Surrogate-model predictions

- CaF2(110) (Fm-3m) on a C(100) (Fd-3m) substrate: surrogate r2SCAN+rVV10 work of separation W_sep 0.61 J m-2
- Pd(100) (Fm-3m) on an YPt3(110) (Pm-3m) substrate: surrogate r2SCAN+rVV10 work of separation W_sep 3.94 J m-2
- Mg(10-10) (P6_3/mmc) on a HfIr3(100) (Pm-3m) substrate: surrogate r2SCAN+rVV10 work of separation W_sep 4.12 J m-2
- P63/mmc Ti(10-11) on Fd-3m Ge(111): surrogate r2SCAN+rVV10 (remark: this method failed a lab check: work of separation) work of separation W_sep 2.95 J m-2
- I4/mmm Y2BiO2(101) on P-3m1 BaMg2Bi2(10-11): surrogate r2SCAN+rVV10 (remark: this method failed a lab check: work of separation) work of separation W_sep 0.76 J m-2
- La(111) on B-type pentoxide-structured Nb2O5(110): surrogate r2SCAN+rVV10 (remark: this method failed a lab check: a work of adhesion's change between two substrates) work of separation W_sep 2.88 J m-2
- YbPd(110) (Pm-3m) on an IrO2(110) (P4_2/mnm) substrate: surrogate r2SCAN+rVV10 work of separation W_sep 2.93 J m-2
- Cu6Sn5(100) (C2/c) on a Pb(110) (Fm-3m) substrate: surrogate r2SCAN+rVV10 work of separation W_sep 1.31 J m-2
- Ir(111) on Si-terminated FeSi-structured CoSi(111): surrogate r2SCAN+rVV10 (remark: this method has passed no lab check, and failed one on pairs that react) work of separation W_sep 4.1 J m-2
- Cu3Au(100) (Pm-3m) on a Ba2ZrS4(001) (I4/mmm) substrate: surrogate r2SCAN+rVV10 (remark: this method failed a lab check: work of separation) work of separation W_sep 1.27 J m-2
- Pm-3m VTc(110) on Pbcn W2C(101): surrogate r2SCAN+rVV10 work of separation W_sep 5.01 J m-2
- VRh3(100) (Pm-3m) on a ScVO4(101) (I4_1/amd) substrate: surrogate r2SCAN+rVV10 (remark: this method failed a lab check: work of separation) work of separation W_sep 1.7 J m-2